Estimates only: a machine-learned model predicted what each named method would give, and no value below is a calculation or measurement. Some random noise has been added.

Evaluating the segregation energy per atom (most stable interface position minus a position inside the semiconductor) for the Gd3Si5 (AlB2 type with ordered vacancies)/SiGe(110) interface with an interstitial B atom (remark: an idealized interface) with estimated r2SCAN gives -4.56 eV.
The entry for one Te atom in place of a host Si atom in the interfacial region of Ta5B6/Si(110) (remark: an idealized interface) records the estimated r2SCAN energy of segregation (dopant at the optimal interface site minus dopant in the semiconductor) as -1.76 eV.
For an extra Ti atom between lattice sites at the interface between Zr5Ge3 and Si(001) (remark: an idealized interface), the estimated r2SCAN dopant segregation energy is -3.01 eV.
Using estimated r2SCAN, we find that the segregation energy (best interface site versus semiconductor bulk, negative values favour pile-up) for a single Co interstitial at the plane of contact between Au (fcc) and Si(001) (remark: an idealized interface) is about -1.0 eV.
Estimated r2SCAN | a single Zr interstitial placed at the Zr (hcp)-on-Ge(001) interface (remark: an idealized interface) | segregation energy (energy change on moving the dopant from inside the semiconductor to its most stable interface site) | -4.5 eV
The best-site segregation energy for one W atom in an interstitial position at the interface of Ge(001) with an overlayer of amorphous Ga2O3 (remark: an idealized interface; a learned potential made the glass), according to estimated r2SCAN, is -2.2 eV.
Checked the estimated r2SCAN bulk-to-interface transfer energy (dopant energy at the best interface site minus that in the semiconductor) for an interface between Pd and Si(111) containing C occupying one Si site (remark: an idealized interface) and got about -0.99 eV.
According to estimated r2SCAN, the interfacial segregation energy (energy at the preferred interface site, taking the semiconductor interior as zero) for Sb at a site normally held by Si at the interface of Si(110) with an overlayer of WN (WC type) (remark: an idealized interface) equals -0.3 eV.
With the estimated r2SCAN functional, the dopant segregation energy (best interface site relative to the semiconductor interior, negative if the interface is preferred) for an interstitial Nb atom at the plane of contact between ScGe and Ge(111) (remark: an idealized interface) works out to -2.37 eV.
Property: segregation energy (energy change on moving the dopant from inside the semiconductor to its most stable interface site); system: the Co interstitial placed at the Mo2C-on-Si(110) interface (remark: an idealized interface); estimated r2SCAN value: -2.03 eV.
Going by estimated r2SCAN, the segregation energy for Be on the Si sublattice sitting between the VSi2 (CrSi2 type) film and the Si(110) surface (remark: an idealized interface) should be -1.61 eV.
